Values estimated by a neural network for real and hypothetical materials (not simulated directly)

1. Y2VZnN (P4/mmm), (001) surface: ML-r2SCAN surface energy per unit area 1.50 J m⁻²
2. HgHf2(P2O7)2 (P-1): ML-HSE06 ion-clamped dielectric constant 2.76
3. La2Sb on top of CdS (0001): ML-r2SCAN energy per unit interface area -2.63 J m⁻²
4. monoclinic BiCdO2I (No. 8): ML-r2SCAN shear modulus of elasticity 18.3 GPa
5. monoclinic Pd(BrC3)2·2H2O (No. 14): ML-HSE06 estimated energy band gap 2.91 eV
6. monolayer ZrS3 on 1T-TaSe2: ML-r2SCAN+rVV10 work per unit area to rigidly separate the interface 0.28 J m⁻²
7. Zn (0001) on a GaN (10−10) (wurtzite structure) substrate: ML-r2SCAN+rVV10 with HSE06 band edges n-type Schottky barrier 1.17 eV
8. monolayer MoS2 in contact with ZrC (100): ML-r2SCAN+rVV10 with HSE06 band edges (remark: this method failed a lab check) n-type Schottky barrier 0.17 eV
9. Lu2Ge2S7 (P41212): ML-r2SCAN (remark: without LO-TO splitting) highest phonon wavenumber at q = 0 (without LO–TO splitting) 443 cm^-1
10. glassy WCaSiN (atomic ratio W:Ca:Si:N = 19:5:36:40, 2.613 g/cm3): ML-r2SCAN (remark: a learned potential made the glass) static relative permittivity εr 11.4
11. monolayer MoTe2 in contact with Rh (100): ML-r2SCAN+rVV10 with HSE06 band edges (remark: this method failed a lab check) n-type Schottky barrier 0.79 eV
12. MgIn on top of InAs (001): ML-r2SCAN energy per unit interface area 0.20 J m⁻²